Machine-learning estimates, not calculations

Sn(100) on AlN(10−10) (wurtzite structure) / ML-estimated r²SCAN+rVV10 (remark: this method failed its lab check) / work of separation (WoS) 1.23 J/m²
cubic Cs(100) on a cubic LaZn(100) substrate / ML-estimated r²SCAN+rVV10 / work of interfacial separation 0.61 J/m²
cubic VN(100) on a tetragonal W2B(211) substrate / ML-estimated r²SCAN+rVV10 / work of interfacial separation 2.87 J/m²
orthorhombic GaO2H(100) on an orthorhombic AgCuS(001) substrate / ML-estimated r²SCAN+rVV10 / work of interfacial separation 0.46 J/m²